glassy Sr0.55B0.27Ta0.18O1.405 / ML-r2SCAN with HSE06's shift (remark: a learned potential made the glass; this method failed a lab check) / predicted optical band gap (Tauc) 5.33 eV
Y5Fe5Ge10Pt2Rh3 (I-4m2, no. 119) / ML-r²SCAN / electron-phonon resistivity at 300 K 103 μΩ cm
glassy Sn0.47Zn0.23Ga0.21Al0.09O1.62 / ML-r2SCAN+rVV10 (remark: a learned potential made the glass) / gravimetric density 5.94 g cm⁻³
VZr3N (Cmcm, no. 63) / ML-r²SCAN / K0 133 GPa
NaY3Se4 (R-3m), (01-18) surface / ML-GGA-PBEsol / specific surface energy 0.50 J/m^2
amorphous Al50Si36B14 oxide / ML-r2SCAN+rVV10 (remark: a learned potential made the glass) / formation energy relative to the pure elements -2.99 eV per atom
interface of β-Ga2O3 with β-Al1.5Ga0.5O3, (−201) orientation, at the in-plane lattice constant of β-Al0.25In0.25Ga1.5O3 / an ML model of a dielectric-dependent hybrid + SOC (remark: this method failed a lab check) / valence band offset of β-Ga2O3 with respect to β-Al1.5Ga0.5O3 0.35 eV
GaP(111)B (F-43m) on BaH2(100) (Pnma) / ML-r2SCAN+rVV10 with HSE06 band edges / valence band offset of GaP with respect to BaH2 1.35 eV
Y3LiS5 (P-1, no. 2) / ML-r2SCAN+rVV10 / K0 57 GPa
Cu4PtCoY3Si6(133) surface (F222, no. 22) / ML-RPBE / adsorption energy of CO calculated with the RPBE functional -1.35 eV
amorphous Sn55Al45 oxynitride with 12% N / ML-r2SCAN+rVV10 (remark: a learned potential made the glass) / Young's modulus E 140 GPa
glassy Ta0.44Al0.26Si0.17Ti0.13O2.09 / ML-r²SCAN (remark: a learned potential made the glass) / energy of formation (E_form) -2.97 eV per atom
PbIn2CdAs4 (I-42m, no. 121), Cd–Pb antisite pair, charge: 0 / ML-r²SCAN / formation energy of a close antisite pair 0.24 eV
TlScSi2Te2Se3(100) surface (C2, no. 5) / ML-r2SCAN+rVV10 / ionization potential 5.24 eV
In7Pd16Zr6 (Fm-3m, no. 225) / ML-r²SCAN / electron-phonon resistivity at 300 K 104 μΩ cm
In2SnTe4(101) surface (P2_1/c, no. 14) / ML-r²SCAN / specific surface energy 0.16 J/m^2